Estimates, from a fitted model

Columns: ML-estimated Poisson's ratio; ML-estimated thermal conductivity [W/(cm K)]; ML-estimated Debye temperature [kelvins]; ML-estimated modulus of elasticity [GPa]
TaI5 (P-1): 0.25, 0.0071, 99.8, 18
CrCoPd: 0.30, 0.251, 390, 210
Ga0.99Al0.01C0.33N0.58: 0.25, 0.187, 561, 250
TiV4N4O: 0.28, 0.111, 668, 320
CdCu2Pd: 0.34, 1.55, 287, 130
Sm0.5La1.5Ni1.67Cd: 0.35, 0.094, 199, 59
Hg5Cu6: 0.40, 0.497, 166, 56
Pd0.03Pb0.97I2: 0.30, 0.0065, 101, 18
Mg3Ga2Si3O12: 0.29, 0.0399, 696, 220
Ag6Si18P25: 0.29, 0.0493, 423, 110
Co2SnGe2: 0.28, 0.197, 352, 170
Ga0.15Zn0.85: 0.27, 0.65, 324, 110
Nd2Ti2S7: 0.28, 0.0083, 327, 90
Al2Fe0.95Co0.05O4: 0.32, 0.070, 698, 230
C3H2OI: 0.30, 0.0211, 190, 14
Nb0.72Ta0.28: 0.39, 0.439, 257, 110
Hf0.1Zr0.9C0.94: 0.19, 0.285, 678, 400
B8H6Se2: 0.27, 0.061, 302, 25
I2O7: 0.21, 0.056, 275, 58
Y2HoSbO7: 0.26, 0.0159, 508, 230
Zr2ON: 0.28, 0.278, 481, 300
Ti2V3O4N: 0.27, 0.054, 600, 260
HfS1.88Se0.12: 0.22, 0.0495, 232, 66
Be2Rh (Fd-3m): 0.25, 0.54, 585, 250